Machine-learning estimates, not calculations

We ran ML-HSE06 on F on O's site next to In on Ge's site in α-quartz GeO2 (space group P3121) and found that its fixed-charge binding energy (q = 0) is 1.63 eV.
When Nb on In's site next to Ti on In's site in zinc-blende InP is calculated with surrogate HSE06 (remark: shallow levels aren't counted), the transition level above valence band (+1/0) is 1.03 eV.
We ran ML-predicted HSE06 on the +3 state of N interstitial in SiC (3C) and found that its migration enthalpy is 2.49 eV.
When substitutional K on the Al site in the first coordination shell of the S-on-N substitution in wurtzite AlN is calculated with ML-HSE06, the complex binding energy with E_F at the valence band's top is -0.03 eV.
When a complex of Hf occupying one In site and Sc substituting for Zn at nearest-neighbour separation in InGaZnO4 (space group P2/m) (an ordered alloy) is calculated with ML-predicted HSE06, the binding energy at E_F = mid-gap is -0.12 eV.
When In on W's site next to interstitial N in 2H-WS2 is calculated with estimated HSE06, the binding energy (positive if they attract) (In_W(-1) + N_i(+1) → In_W–N_i(0)) is 0.9 eV.
When a Li_Hf substitution next to sodium at a zirconium site in HfZrO4 (space group Pc) (an ordered alloy) is calculated with ML-predicted HSE06, the fixed-charge binding energy (q = +1) is 1.52 eV.
When the nearest-neighbour configuration of substitutional Be on the Zn site and a vacancy left by a missing O atom in wurtzite ZnO is calculated with ML-estimated HSE06 (remark: shallow levels aren't counted), the ε(+2/0) referenced to the valence band edge is 2.05 eV.
When the Ti-on-Zr substitution next to an interstitial Li atom in baddeleyite (ZrO2) is calculated with ML-estimated HSE06, the binding energy (positive if they attract) (between neutral defects) is 2.03 eV.
When zinc on the tin site next to an extra, interstitial hydrogen atom in alpha-SnO (space group P4/nmm) is calculated with surrogate HSE06, the binding energy for all-neutral constituents is 0.85 eV.
We ran ML-estimated HSE06 on Ba on Hf's site next to P on Hf's site in monoclinic HfO2 and found that its binding energy at E_F = the conduction band's bottom is -0.41 eV.
We ran surrogate HSE06 on the H_i-Mn_i complex in wurtzite GaN (remark: shallow levels aren't counted) and found that its +3/+2 ionization level above the VBM is 0.76 eV.
We ran surrogate HSE06 on As atom at an interstitial site in charge state -1 in C (diamond-cubic) and found that its migration barrier is 4.53 eV.
We ran surrogate HSE06 on Hf on Sr's site next to interstitial Fe in tetragonal SrTiO3 and found that its binding energy with pair and constituents neutral is 0.35 eV.
We ran estimated HSE06 on a complex of Sc occupying one Ga site and As occupying one O site at nearest-neighbour separation in monoclinic Ga2O3 (remark: shallow levels aren't counted) and found that its transition level above valence band (+3/+1) is 1.76 eV.
We ran estimated HSE06 on the Ga_Ge-O_Ge pair in diamond-cubic Ge and found that its binding energy at E_F = the conduction band's bottom is 0.59 eV.